Q: What does ML-r²SCAN give for the (100) surface of ZrHfCa2S6 (space group P21/c)?
A: The surface energy per unit area is 0.69 J m-2.